{"formula": "Pu(IO3)4", "sg": "P42/n", "case": "(210) facet", "xc": "ML-r2SCAN", "valence band maximum below the vacuum level [eV]": 7.33}
{"formula": "monolayer hafnium disulfide supported on vanadium nitride (100)", "xc": "ML-r²SCAN+rVV10 with HSE06 band edges", "remark": "this method failed a lab check", "E_c − E_F at the interface [eV]": 0.26}
{"formula": "KTl2GaF6", "sg": "R-3m", "xc": "ML-r2SCAN", "effective mass of a hole (m*_h) [mₑ]": 3.7}
{"formula": "MgZnSe2", "sg": "P-4m2", "case": "Zn on Se's site", "xc": "ML-r²SCAN+rVV10 with HSE06 band edges", "remark": "further charges may be stable", "acceptor ionization energy (0/-1) [eV]": 2.69}
{"formula": "amorphous Sm0.8Sc0.2O1.5 on GaAs", "xc": "ML-r²SCAN with hybrid band edges", "remark": "a learned potential made the glass; this method failed a lab check; 4f levels left out", "ΔE_c (Sm0.8Sc0.2O1.5 minus GaAs) [eV]": 1.74}
{"formula": "Sr solute in Ag at 700 K", "xc": "ML-r2SCAN", "Gibbs free energy of grain boundary segregation [eV]": -0.87}
{"formula": "amorphous Al0.6Ca0.4O1.3 on monolayer MoS2", "xc": "ML-r²SCAN with hybrid band edges", "remark": "a learned potential made the glass; this method failed a lab check", "ΔE_c (Al0.6Ca0.4O1.3 minus MoS2) [eV]": 3.20}
{"formula": "C6H18I4N2At", "sg": "P21/c", "xc": "ML-r²SCAN+rVV10", "m_e* [mₑ]": 1.74}
{"formula": "AuPb2 deposited on silicon(111)", "xc": "ML-r²SCAN with HSE06 band edges", "remark": "this method failed a lab check", "E_c − E_F at the interface [eV]": 0.73}
{"formula": "Li3CeY2S6", "sg": "C2/m", "xc": "ML-r²SCAN+rVV10", "remark": "without LO-TO splitting", "highest-frequency Γ mode without LO–TO splitting [1/cm]": 340}
{"formula": "In2Sn2W2O13", "sg": "P2", "case": "(010) facet", "xc": "ML-r2SCAN", "valence band maximum below the vacuum level [eV]": 7.45}
{"formula": "ordered Cs3Ba2NpSe1.5S4.5", "sg": "C2/m", "xc": "ML-r²SCAN+rVV10", "ΔE_f [eV per atom]": -1.85}